La4Cu3Ge (Pmm2); ML-r2SCAN; formation energy: -0.34 eV atom⁻¹
HfZr2Fe2B2Ru3 (P3m1), (01-15) surface; ML-r2SCAN; surface formation energy: 2.58 J/m^2
K2SiCl6 (Fm-3m); ML-r2SCAN+rVV10; formation energy: -1.85 eV atom⁻¹
Sr14Ge11O6 (Pmmn), (012) surface; ML-r2SCAN+rVV10; E_vac − EF: 2.86 eV
amorphous Si46Sr36Ta18 oxide; an ML model of a learned potential; density: 4.26 g/cm^3
AlSiTaOx glass (Al:Si:Ta = 50:28:22); ML-r2SCAN (remark: a learned potential made the glass); energy of formation (E_form): -3.00 eV atom⁻¹
Na2MnTeO6 (P-31c), N_O center; ML-HSE06 (remark: further charges may be stable); (0/1-) CTL above the VBM: 2.77 eV
CdC4N2H4Cl2 homobilayer; ML-r2SCAN+rVV10 (remark: this method failed a lab check); W_sep: 0.323 J/m^2